Machine-learning estimates, not calculations

With ML-predicted HSE, we obtain for the sulfur-yttrium pair (S_O–Y_Hf) in monoclinic HfO2 a binding energy (positive if they attract) (S_O(0) + Y_Hf(-1) → S_O–Y_Hf(-1)) of 0.21 eV.